Machine-learning estimates, not calculations

## Zr$_5$Si$_3$(10-10) covered by NiGe(101)
ML-r2SCAN+rVV10 results
ideal work of separation: 3.63 J m-2

## Y$_5$Ge$_3$(10-10) covered by Sr$_2$Nb$_5$O$_9$(001)
ML-r2SCAN+rVV10 results
ideal work of separation: 2.31 J m-2